Importantly, the ML-estimated phonon thermal conductivity of KMo3Se3 is 2.03 W/(m K).